Properties predicted by machine learning for real and hypothetical materials:

ML-r2SCAN meta-GGA predicts that a-SiO2/(Nb,Ag)O_x/a-HfO2 (Nb:Ag = 75:25 in the interlayer) (remark: a learned potential made the glass; this method failed a lab check; the HfO2 is largely crystalline) has a change in threshold voltage of -0.443 V.

ML-r2SCAN meta-GGA gives a-SiO2/(Be,Sr)O_x/a-HfO2 (Be:Sr = 75:25 in the interlayer) (remark: a learned potential made the glass; this method failed a lab check; the HfO2 is largely crystalline) a change in threshold voltage of -0.315 V.

ML-r2SCAN meta-GGA predicts that amorphous SiO2/HfO2 with an oxide layer of 50% Lu and 50% Mo (remark: a learned potential made the glass; this method failed a lab check; the HfO2 is largely crystalline) has a change in threshold voltage of -0.119 V.

ML-r2SCAN meta-GGA predicts that a-SiO2/(Pa,Sr)O_x/a-HfO2 (Pa:Sr = 75:25 in the interlayer) (remark: a learned potential made the glass; this method failed a lab check; the HfO2 is largely crystalline) has a change in threshold voltage of -0.366 V.

ML-r2SCAN meta-GGA gives amorphous SiO2/HfO2 with an oxide layer of 50% Mg and 50% W, at 3.6×10¹⁴ cations/cm² (remark: a learned potential made the glass; this method failed a lab check; the HfO2 is largely crystalline) a change in threshold voltage of -0.200 V.

ML-r2SCAN meta-GGA predicts that a-SiO2/(Mo,Lu)O_x/a-HfO2 (Mo:Lu = 75:25 in the interlayer) (remark: a learned potential made the glass; this method failed a lab check; the HfO2 is largely crystalline) has a change in threshold voltage of -0.166 V.

ML-r2SCAN meta-GGA predicts that a-SiO2/(Pb,Al)O_x/a-HfO2 (Pb:Al = 75:25 in the interlayer) (remark: a learned potential made the glass; this method failed a lab check; the HfO2 is largely crystalline) has a change in threshold voltage of -0.753 V.

ML-r2SCAN meta-GGA gives a-SiO2/(Al,La)O_x/a-HfO2 (Al:La = 75:25 in the interlayer) (remark: a learned potential made the glass; this method failed a lab check; the HfO2 is largely crystalline) a change in threshold voltage of -0.162 V.

ML-r2SCAN meta-GGA gives a-SiO2/(Lu,Ra)O_x/a-HfO2 (Lu:Ra = 50:50 in the interlayer) (remark: a learned potential made the glass; this method failed a lab check; the HfO2 is largely crystalline) a change in threshold voltage of -0.687 V.

ML-r2SCAN meta-GGA predicts that a-SiO2/(Th,Ti)O_x/a-HfO2 (Th:Ti = 50:50 in the interlayer) (remark: a learned potential made the glass; this method failed a lab check; the HfO2 is largely crystalline) has a change in threshold voltage of -0.218 V.

ML-r2SCAN meta-GGA predicts that amorphous SiO2/HfO2 with an oxide layer of 50% Hg and 50% W (remark: a learned potential made the glass; this method failed a lab check; the HfO2 is largely crystalline) has a change in threshold voltage of -0.659 V.

ML-r2SCAN meta-GGA gives a-SiO2/(Mo,Tm)O_x/a-HfO2 (Mo:Tm = 50:50 in the interlayer) (remark: a learned potential made the glass; this method failed a lab check; the HfO2 is largely crystalline) a change in threshold voltage of -0.130 V.

ML-r2SCAN meta-GGA predicts that a-SiO2/(La,Pa)O_x/a-HfO2 (La:Pa = 50:50 in the interlayer) (remark: a learned potential made the glass; this method failed a lab check; the HfO2 is largely crystalline) has a change in threshold voltage of -0.347 V.

ML-r2SCAN meta-GGA gives a-SiO2/(Lu,Y)O_x/a-HfO2 (Lu:Y = 75:25 in the interlayer) (remark: a learned potential made the glass; this method failed a lab check; the HfO2 is largely crystalline) a change in threshold voltage of -0.270 V.

ML-r2SCAN meta-GGA predicts that a-SiO2/(Lu,Pr)O_x/a-HfO2 (Lu:Pr = 75:25 in the interlayer) (remark: a learned potential made the glass; this method failed a lab check; the HfO2 is largely crystalline) has a change in threshold voltage of -0.337 V.